35.1Bi2O3-64.9TiO2 glass (mol%) / ML-r²SCAN (remark: a learned potential made the glass) / low-frequency dielectric constant: 30.3
FeSn(0001)/TaP(001), coincidence cell 3 / ML-r2SCAN+rVV10 (remark: this method failed a lab check) / interface separation energy: 4.37 J/m2
SrZrN2(10-14)/RuSe2(100) interface / ML-r2SCAN+rVV10 with HSE06 band edges / valence band offset E_v(SrZrN2) − E_v(RuSe2): 0.90 eV
Sc5Sr7 (P-1) / ML-r2SCAN+rVV10, quasi-harmonic to first order / mean linear thermal expansion coefficient at 300 K from r2SCAN: 15.8 ppm/K